Machine-learning estimates, not calculations

Fm-3m KI(110) on F-43m BeTe(110) | surrogate r2SCAN+rVV10 | interfacial work of separation: 0.19 J/m2